Learned estimates of DFT results for possibly hypothetical materials.

ML-r2SCAN with HSE06 band edges predicts that Au on SiGe(110) (remark: this method failed a lab check) has a φBn of 0.82 eV.

ML-r2SCAN with HSE06 band edges gives ScNi2 on ZnO(0001) (remark: this method failed a lab check) a φBn of -0.63 eV.

ML-r2SCAN with HSE06 band edges predicts that a film of ZrGe on AlGaN2(10-10) (remark: this method failed a lab check) has a φBn of 1.60 eV.

ML-r2SCAN with HSE06 band edges gives a film of Eu on diamond(100) (remark: this method failed a lab check) a φBn of 4.22 eV.